Estimated by a model fitted to DFT

| formula | space group | system | theory | remark | result |
|---|---|---|---|---|---|
| 2H-WS2 | P63/mmc | O on S's site next to interstitial Ni | ML-predicted HSE06 | shallow levels aren't counted | (0/+1) donor level above the valence band 0.61 eV |
| cubic BAs | F4̄3m | defect pair of an oxygen dopant on an arsenic site and a tellurium dopant on an arsenic site (O_{As}–Te_{As}) | ML-HSE06 | shallow levels aren't counted | (+1/+2) double donor level above the valence band 0.19 eV |
| ZB GaAs | - | defect pair of an arsenic monovacancy and fluorine at an interstitial site (V_{As}–Fᵢ) | ML-estimated HSE06 | - | binding energy (positive means attraction) for V_{As}[+1] + Fᵢ[−1] ⇌ (V_{As}–Fᵢ)[0] 1.62 eV |
| diamond-cubic Ge | Fd3̄m | defect pair of a substitutional tin dopant and a substitutional tellurium dopant (Sn_{Ge}–Te_{Ge}) | estimated HSE06 | - | binding energy (positive means attraction) for Fermi energy at mid-gap 0.06 eV |
| Si2N2O | Cmc21 | B on Si's site next to interstitial F | ML-predicted HSE06 | - | binding energy (positive means attraction) for Fermi energy at the conduction band edge -1.43 eV |
| A-La₂O₃ | - | defect pair of a carbon dopant on an oxygen site and a rhenium dopant on a lanthanum site (C_{O}–Re_{La}) | estimated HSE06 | - | binding energy (positive means attraction) for C_{O}[−1] + Re_{La}[+2] ⇌ (C_{O}–Re_{La})[+1] 2.2 eV |
| α-SnO | P4/nmm | Mg on Sn's site next to Sc on Sn's site | ML-estimated HSE06 | - | binding energy (positive means attraction) for Mg_{Sn}[0] + Sc_{Sn}[−1] ⇌ (Mg_{Sn}–Sc_{Sn})[−1] 0.27 eV |
| HfO2 | Pca21 | Ca on Hf's site next to W on Hf's site | ML-estimated HSE06 | shallow levels aren't counted | (0/+2) transition level above the valence band 0.84 eV |
| bixbyite In₂O₃ | - | defect pair of a silver dopant on an indium site and a sulfur dopant on an oxygen site (Ag_{In}–S_{O}) | ML-estimated HSE06 | shallow levels aren't counted | (+2/+4) transition level above the valence band 1.17 eV |
| SiC | P6₃mc | vacancy-mediated sodium diffusion on the carbon sublattice, 4H, -1 charge state | estimated r2SCAN | - | migration barrier 4.97 eV |
| zircon-type HfSiO₄ | - | defect pair of a hafnium-on-oxygen antisite defect and a sodium dopant on a hafnium site (Hf_{O}–Na_{Hf}) | ML-HSE06 | - | binding energy (positive means attraction) for Fermi energy at the valence band edge 0.73 eV |
| alpha-quartz SiO₂ | - | defect pair of a beryllium dopant on a silicon site and a lutetium dopant on a silicon site (Be_{Si}–Lu_{Si}) | ML-predicted HSE06 | - | binding energy (positive means attraction) for Be_{Si}[−1] + Lu_{Si}[−1] ⇌ (Be_{Si}–Lu_{Si})[−2] 0.3 eV |